compound  space group  case  method  remark  result
GaN channel with an amorphous Y₀.₇Hf₀.₃O₁.₆₅ dielectric  -  -  ML-r2SCAN with hybrid band edges  a learned potential made the glass; this method failed a lab check  electron barrier 1.56 eV
MoEu₆O₁₂  R3̄, no. 148  -  ML-DFT (r2SCAN)  -  electronic permittivity by r2SCAN 5.28
Si₃N₄  P6₃/m, no. 176  vanadium atom occupying a Si lattice site  ML-DFT (r2SCAN)  further charges may be stable  transition level above valence band (0/-1) 3.05 eV
amorphous ZrSiHfOxNy (Zr:Si:Hf = 40:38:22, O:N = 90:10)  -  -  ML-r2SCAN with HSE06's shift  a learned potential made the glass; this method failed a lab check  estimated Tauc gap 4.52 eV